Properties predicted by machine learning for real and hypothetical materials:

With ML-r2SCAN+rVV10, we obtain for Immm Sr2PdO3(101) on Fm-3m Na2Se(111) an interface dipole of -0.75 eV.

Calculations on monoclinic Fr₂Nd₃Se₆ (space group C2/m) with ML-r2SCAN+rVV10 yield a states at the Fermi level of 0.457 per eV per atom.